Learned estimates of DFT results for possibly hypothetical materials (not calculations)

ML-r2SCAN gives BaLa3CrCoS8 [P-1, no. 2] (300 K) a mode-heat-capacity-weighted average anharmonic linewidth as a percentage of frequency of 4.30.

ML-r2SCAN+U gives FeVO(PO4) [C2/c, no. 15] (300 K) a mode-heat-capacity-weighted average anharmonic linewidth as a percentage of frequency of 2.56.